Estimated by a model fitted to DFT

## Fm-3m Ir2P(111) on Fd-3m Ag2MoO4(111)
estimated r2SCAN+rVV10 results
remark: this method failed a lab check: work of separation
interface separation energy: 1.16 J m⁻²

## R3m MoS2(0001) on Pmc21 AlInN2(010) [wurtzite (10-10)]
estimated r2SCAN+rVV10 results
interface separation energy: 0.66 J m⁻²